Calculated results with some random noise added

## monoclinic Ga2O3, pair made of a F-for-O substitution and a S-for-O substitution
approximate DFT-HSE06 results
Eb (positive means attraction) for neutral defects: 0.05 eV

## InGaZnO4 [P2/m], pair made of a Sn-for-Ga substitution and the Zn vacancy, alloy with ordered site occupancy
approximate DFT-HSE06 results
remark: the host may rearrange around v_Zn(0)
Eb (positive means attraction) for neutral defects: 2.65 eV

## rhombohedral LaAlO3 [R-3c], pair made of a Ca-for-La substitution and a Hf-for-Al substitution
approximate DFT-HSE06 results
Eb (positive means attraction) for (Ca_La-Hf_Al)^+ from Ca_La^0 + Hf_Al^+: 0.31 eV

## w-AlN, pair made of a Zr-for-Al substitution and the N self-interstitial
approximate DFT-HSE06 results
Eb (positive means attraction) for neutral defects: 3.73 eV

## α-GaN, pair made of an Al-for-Ga substitution and a Sn-for-Ga substitution
approximate DFT-HSE06 results
Eb (positive means attraction) for (Al_Ga-Sn_Ga)^+ from Al_Ga^0 + Sn_Ga^+: -0.09 eV

## hexagonal La2O3 [P-3m1], pair made of a Hf-for-La substitution and the O self-interstitial
approximate DFT-HSE06 results
remark: the host may rearrange around O_i(+2)
Eb (positive means attraction) for Fermi level at the host's own trapped hole's level: -0.51 eV

## monoclinic HfO2, pair made of a Ba-for-Hf substitution and a N-for-O substitution
approximate DFT-HSE06 results
remark: Ba_Hf–N_O(0) has rearranged away from the named sites; the host may rearrange around Ba_Hf–N_O(0); the host may rearrange around Ba_Hf(0)
Eb (positive means attraction) for neutral defects: 2.28 eV

## alpha-Al2O3 [R-3c], pair made of the O self-interstitial and the O self-interstitial
approximate DFT-HSE06 results
remark: O_i–O_i(-4) may not be converged
Eb (positive means attraction) for (O_i-O_i)^4- from O_i^2- + O_i^2-: 0.43 eV

## bixbyite In2O3 [Ia-3], Mg on In's site next to Si on In's site
approximate DFT-HSE06 results
Eb (positive means attraction) for Fermi level at the conduction band minimum: 0.36 eV

## tetragonal SrTiO3, pair made of an Al-for-Ti substitution and an interstitial H atom
approximate DFT-HSE06 results
remark: sensitive to the host's soft mode; the perfect host can distort, which the reference lacks
Eb (positive means attraction) for neutral defects: 2.94 eV

## 4H-SiC [P6_3mc], pair made of a Ga-for-Si substitution and a Mg-for-Si substitution
approximate DFT-HSE06 results
Eb (positive means attraction) for (Ga_Si-Mg_Si)^0 from Ga_Si^- + Mg_Si^+: 0.43 eV

## wurtzite ZnO, pair made of an Ag-for-Zn substitution and an interstitial H atom
approximate DFT-HSE06 results
Eb (positive means attraction) for Fermi level at the conduction band minimum: 0.8 eV

## ZrSiO4 [I4_1/amd], pair made of a F-for-O substitution and an Y-for-Zr substitution
approximate DFT-HSE06 results
Eb (positive means attraction) for neutral defects: 6.71 eV

## zinc-blende GaAs [F-43m], N on As's site next to N on As's site
approximate DFT-HSE06 results
Eb (positive means attraction) for (N_As-N_As)^0 from N_As^0 + N_As^0: -0.05 eV

## h-BN [P6_3/mmc], pair made of an Al-for-B substitution and the B vacancy
approximate DFT-HSE06 results
remark: v_B can rearrange into a lower defect
Eb (positive means attraction) for (Al_B-V_B)^- from Al_B^0 + V_B^-: 0.95 eV

## CuAu-type In0.5Ga0.5As, pair made of a S-for-As substitution and a Zn-for-Ga substitution, alloy with ordered site occupancy
approximate DFT-HSE06 results
Eb (positive means attraction) for (S_As-Zn_Ga)^0 from S_As^+ + Zn_Ga^-: 0.55 eV